Sn0.66Al0.34O1.83 glass was studied in ML-r2SCAN with HSE06's shift (remark: a learned potential made the glass; this method failed a lab check), where its estimated Tauc gap equals 2.8 eV.
Within ML-r2SCAN with HSE06's shift, Sn0.05Ge0.49Sb0.23Te0.23 glass (remark: a learned potential made the glass; this method failed a lab check) is found to have an estimated Tauc gap of 0.3 eV.
Within ML-r2SCAN with HSE06's shift, BCaHfOxNy glass (B:Ca:Hf = 70:17:13, O:N = 83:17) (remark: a learned potential made the glass; this method failed a lab check) is found to have an estimated Tauc gap of 5.2 eV.
Within ML-r2SCAN with HSE06's shift, amorphous Si60Ca16Al14B10 oxynitride with 28% N (remark: a learned potential made the glass; this method failed a lab check) is found to have an estimated Tauc gap of 5.6 eV.
amorphous Si43Zn41Pb16 oxide was studied in ML-r2SCAN with HSE06's shift (remark: a learned potential made the glass; this method failed a lab check), where its estimated Tauc gap equals 4.0 eV.
Within ML-r2SCAN with HSE06's shift, Nb0.79W0.11Hf0.1O2.505 glass (remark: a learned potential made the glass; this method failed a lab check) is found to have an estimated Tauc gap of 4.1 eV.
amorphous Hf63Sr35Sc2 oxide was studied in ML-r2SCAN with HSE06's shift (remark: a learned potential made the glass; this method failed a lab check), where its estimated Tauc gap equals 5.5 eV.
Within ML-r2SCAN with HSE06's shift, Cu0.24Se0.47S0.29 glass (remark: a learned potential made the glass; this method failed a lab check) is found to have an estimated Tauc gap of 1.3 eV.
Si0.49Ba0.43Na0.08O1.45 glass was studied in ML-r2SCAN with HSE06's shift (remark: a learned potential made the glass; this method failed a lab check), where its estimated Tauc gap equals 5.7 eV.
amorphous Sn19Te16Se65 was studied in ML-r2SCAN with HSE06's shift (remark: a learned potential made the glass; this method failed a lab check), where its estimated Tauc gap equals 1.0 eV.
Within ML-r2SCAN with HSE06's shift, In0.13Sb0.07Te0.8 glass (remark: a learned potential made the glass; this method failed a lab check) is found to have an estimated Tauc gap of 0.6 eV.
Within ML-r2SCAN with HSE06's shift, Al0.49Si0.39Y0.12O1.695 glass (remark: a learned potential made the glass; this method failed a lab check) is found to have an estimated Tauc gap of 6.3 eV.